Estimates, from a fitted model

# ML-estimated Debye temperature θ_D [K]; ML-estimated volume per atom [Å³/atom]; ML-estimated linear thermal expansion coefficient [10⁻⁶/K]; ML-estimated coefficient of thermal conductivity [W m⁻¹ K⁻¹]
MoCe$_{4}$N$_{5}$ | 380, 15.01, 9.7, 3.20
Ba$_{3}$Ge$_{2}$Sn$_{2}$ | 190, 34.1, 16.7, 1.88
Pr$_{0.686}$La$_{0.294}$Sb$_{0.81}$Te$_{1.21}$ | 210, 30.4, 14.8, 8.4
Pd$_{2}$GaZr | 200, 16.24, 14.3, 7.7
Ir$_{2}$In$_{8}$S | 200, 22.6, 13.5, 2.39
CaP$_{2}$H$_{4}$O$_{4}$ | 360, 12.08, 20.4, 2.04
Ni$_{4}$CaAs$_{2}$ | 350, 14.46, 13.8, 14.2
NdCu2Si2 (I4/mmm, No. 139) | 420, 16.33, 12.7, 47.8
Au$_{0.13}$Pd$_{0.87}$Te$_{2}$ | 210, 24.3, 13.8, 14.5
Al$_{8}$Hf | 420, 17.08, 17.1, 34.3
Mo$_{5}$P$_{0.65}$B$_{2.35}$ | 500, 12.05, 7.5, 23.7
WSi | 490, 13.92, 7.0, 28.1
GdNiGe | 280, 18.14, 13.0, 10.2
Zn$_{2}$Ba$_{4}$Se$_{5}$S | 220, 29.0, 16.1, 0.86
La$_{3}$Cu$_{2}$B$_{2}$N$_{3}$ | 350, 14.98, 10.5, 12.8
NdIrIn | 210, 22.1, 11.6, 11.0
BaGe$_{2}$Ni | 280, 22.0, 14.9, 14.4
Rh$_{3}$FeZr$_{4}$ | 280, 17.43, 9.8, 14.7
Nb$_{0.54}$Ta$_{0.46}$ | 250, 18.04, 6.9, 51
Nd$_{0.3}$Y$_{0.7}$FeAsSe$_{0.85}$ | 270, 19.89, 14.0, 1.83
FeYGe$_{3}$ (#65) | 310, 17.78, 14.3, 9.1
FeGeP$_{2}$ (#122) | 460, 16.91, 8.5, 16.1
BeSiAs$_{2}$ (#122) | 460, 18.72, 5.3, 59
Mg$_{5}$Sb$_{3}$O$_{12}$F | 550, 11.13, 9.2, 4.28